Approximate values from a learned model for possibly hypothetical materials:

ML-r²SCAN+rVV10 with HSE06 band edges run on R-3m Pt3Te4(0001) on Fm-3m NaI(100) (remark: this method failed a lab check) finished: E_c − E_F at the interface = 2.99 eV
ML-r²SCAN+rVV10 with HSE06 band edges run on film of tetragonal FePd (001) on tetragonal TaBO4 (110) (remark: this method failed a lab check) finished: E_c − E_F at the interface = 1.01 eV
ML-r²SCAN+rVV10 with HSE06 band edges run on film of orthorhombic Pd3B (010) on hexagonal AlN (10-10), lattice match 2 (remark: this method failed a lab check) finished: E_c − E_F at the interface = 3.27 eV
ML-r²SCAN+rVV10 with HSE06 band edges run on film of tetragonal Ti5Te4 (100) on trigonal Ge3N4 (10-10) (remark: this method failed a lab check) finished: E_c − E_F at the interface = 1.59 eV
ML-r²SCAN+rVV10 with HSE06 band edges run on film of cubic Y2C3 (100) on trigonal La2O3 (0001), lattice match 3 (remark: this method failed a lab check) finished: E_c − E_F at the interface = 1.37 eV
ML-r²SCAN+rVV10 with HSE06 band edges run on Cmcm Nb2B3(010) on Cmc21 SrBi2Ta2O9(110) (remark: this method failed a lab check) finished: E_c − E_F at the interface = 0.42 eV
ML-r²SCAN+rVV10 with HSE06 band edges run on film of cubic V (110) on monoclinic BiS2 (10-1) (remark: this method failed a lab check) finished: E_c − E_F at the interface = 0.56 eV
ML-r²SCAN+rVV10 with HSE06 band edges run on film of hexagonal Re (0001) on rhombohedral LaAlO3 (01-12) (remark: this method failed a lab check) finished: E_c − E_F at the interface = 2.39 eV